# Values estimated by a neural network for known or invented materials

ML-DFT (r2SCAN) predicts that Ce4InAgGe4Pd2 [P-3m1] has a bulk modulus of 77 GPa.

ML-r²SCAN+rVV10 predicts that Cs2Mg3Te3Se [P21/c] has a bulk modulus of 20.6 GPa.